Crystal  Space group  Case  Functional  Remark  Result
ZnWO<sub>4</sub>(010) (wolframite structure) with a Ni(111) overlayer  -  -  ML-r2SCAN+rVV10 with HSE06 band edges  -  barrier height Φ<sub>Bn</sub> 0.63 eV
LaCuOS  No. 129  vacancy on the S sublattice  ML-DD-RSH-CAM  further charges may be stable  (+/0) defect level above the top of the valence band 1.07 eV